Formula; Space group; System; Theory; Remark; IP [eV]
(100)-oriented tetragonal NaIn2PS2 surface; I-4m2, tetragonal; from the bulk band edges; ML-r2SCAN meta-GGA; -; 5.53
(110)-oriented orthorhombic Fr2LiAlP2 surface; Cmc2_1, orthorhombic; from the bulk band edges; ML-r²SCAN+rVV10; -; 2.20
(010)-oriented orthorhombic Ca2TiS4 surface; Pbam, orthorhombic; from the bulk band edges; ML-HSE06 hybrid DFT; -; 5.75
monoclinic La2O2(TeO4); C2/c, monoclinic; (10-2) surface, from the bulk band edges; ML-HSE06 hybrid DFT; -; 7.25
(110)-oriented cubic Ra2FeTaO6 surface; Fm-3m, cubic; from the bulk band edges; ML-r²SCAN+U; -; 6.31
LiSr2B5O10; P21/m; (100) surface, from the bulk band edges; ML-HSE06 hybrid DFT; -; 7.03
(010)-oriented monoclinic SrIrO4 surface; C2/c, monoclinic; from the bulk band edges; ML-r2SCAN meta-GGA; -; 4.26
(110)-oriented tetragonal SiTe2 surface; I-42d, tetragonal; from the bulk band edges; ML-r²SCAN+rVV10; -; 5.62
(112)-oriented tetragonal ordered MgTe0.2S0.8 surface; I-4m2, tetragonal; from the bulk band edges; ML-HSE06 hybrid DFT; -; 5.79
(111)-oriented cubic MgTa2N4 surface; Fd-3m, cubic; from the bulk band edges; ML-HSE06 hybrid DFT; -; 3.62
(011)-oriented monoclinic Ba2GeS2Se2 surface; P2_1/m, monoclinic; from the bulk band edges; ML-r²SCAN+rVV10; -; 4.74
(111)-oriented monoclinic Sr2Mn(IrO4)2 surface; P2_1/c, monoclinic; from the bulk band edges; ML-r²SCAN+U; -; 4.86
Ba3Zr2S7; I4/mmm; (001) surface, from the bulk band edges; ML-r²SCAN+rVV10; -; 4.48
(0001)-oriented rhombohedral CaBi2Te4 surface; R-3m, rhombohedral; from the bulk band edges; ML-HSE06 hybrid DFT; -; 5.45
(20-1)-oriented monoclinic RaSb2O6 surface; C2/m, monoclinic; from the bulk band edges; ML-r2SCAN meta-GGA; -; 7.14
Li3TaO4; P63; (11-20) surface, from the bulk band edges; ML-HSE06 hybrid DFT; -; 7.30
(001)-oriented triclinic La4Ge6MnS10 surface; P-1, triclinic; from the bulk band edges; ML-HSE06 hybrid DFT; -; 5.34
(10-14)-oriented rhombohedral NaBS2 surface; R-3m, rhombohedral; from the bulk band edges; ML-r2SCAN meta-GGA; -; 5.66
(101)-oriented monoclinic ordered Cd0.5Zn0.5Te0.75Se0.25 surface; C2, monoclinic; from the bulk band edges; ML-r²SCAN+rVV10; -; 5.54
(001)-oriented tetragonal RbTl2Ni2F7 surface; I4/mmm, tetragonal; from the bulk band edges; ML-HSE06 hybrid DFT; -; 6.24
Tm2TeSe2; P-3m1; (10-10) surface, from the bulk band edges; ML-r²SCAN+rVV10; 4f levels left out; 5.76
(100)-oriented monoclinic Mn6H8ClCuN2 surface; C2/c, monoclinic; from the bulk band edges; ML-r²SCAN+rVV10; -; 4.22
(10-10)-oriented trigonal SrMg2P2 surface; P-3m1, trigonal; from the bulk band edges; ML-r²SCAN+rVV10; -; 3.21